Q: What does ML-r2SCAN give for Sr3Ge3B4As6Se6 (C2/m) (remark: without LO-TO splitting)?
A: The highest phonon wavenumber at q = 0 (without LO–TO splitting) is 826 cm^-1.

Task: estimate the ML-r2SCAN result for Nb3V3Sn2 (R32) (remark: without LO-TO splitting).
Answer: highest phonon wavenumber at q = 0 (without LO–TO splitting) 248 cm^-1

Task: estimate the ML-r2SCAN result for CuAsSe2 (P3m1) (remark: without LO-TO splitting).
Answer: highest phonon wavenumber at q = 0 (without LO–TO splitting) 235 cm^-1

Q: What does ML-r2SCANh give for BaSiP2O8 (R-3m) (remark: without LO-TO splitting)?
A: The highest phonon wavenumber at q = 0 (without LO–TO splitting) is 1215 cm^-1.

Q: What does ML-r2SCAN give for Ni5BaB2 (Immm) (remark: without LO-TO splitting)?
A: The highest phonon wavenumber at q = 0 (without LO–TO splitting) is 635 cm^-1.

Task: estimate the ML-r2SCAN result for AlVO4 (aluminum vanadate) (Cc) (remark: without LO-TO splitting).
Answer: highest phonon wavenumber at q = 0 (without LO–TO splitting) 1061 cm^-1

Task: estimate the ML-r2SCAN+rVV10 result for BaSb2Te4 (Pnma) (remark: without LO-TO splitting).
Answer: highest phonon wavenumber at q = 0 (without LO–TO splitting) 169 cm^-1

Q: What does ML-r2SCAN give for Cu8Co (P-3m1) (remark: without LO-TO splitting)?
A: The highest phonon wavenumber at q = 0 (without LO–TO splitting) is 265 cm^-1.

Task: estimate the ML-r2SCAN result for KBe2AlO3F2 (R-3c) (remark: without LO-TO splitting).
Answer: highest phonon wavenumber at q = 0 (without LO–TO splitting) 1032 cm^-1

Task: estimate the ML-r2SCAN result for Ti5K3N2F20 (P3) (remark: without LO-TO splitting).
Answer: highest phonon wavenumber at q = 0 (without LO–TO splitting) 1193 cm^-1

Q: What does ML-r2SCAN+rVV10 give for SrB2S4 (P4/nbm) (remark: without LO-TO splitting)?
A: The highest phonon wavenumber at q = 0 (without LO–TO splitting) is 809 cm^-1.

Q: What does ML-r2SCAN+rVV10 give for La2As (I4/mmm) (remark: without LO-TO splitting)?
A: The highest phonon wavenumber at q = 0 (without LO–TO splitting) is 149 cm^-1.

Task: estimate the ML-r2SCAN+rVV10 result for Be2(BO3)(OLi)·Li2O (P1) (remark: without LO-TO splitting).
Answer: highest phonon wavenumber at q = 0 (without LO–TO splitting) 1332 cm^-1

Task: estimate the ML-r2SCAN result for chalcopyrite CuBS2 (remark: without LO-TO splitting).
Answer: highest phonon wavenumber at q = 0 (without LO–TO splitting) 659 cm^-1

Q: What does ML-r2SCAN+rVV10 give for HgNa2SiSe4 (I-42m) (remark: without LO-TO splitting)?
A: The highest phonon wavenumber at q = 0 (without LO–TO splitting) is 420 cm^-1.

Q: What does ML-r2SCAN+rVV10 give for Al2MgLa6BaSe14 (P-1) (remark: without LO-TO splitting)?
A: The highest phonon wavenumber at q = 0 (without LO–TO splitting) is 385 cm^-1.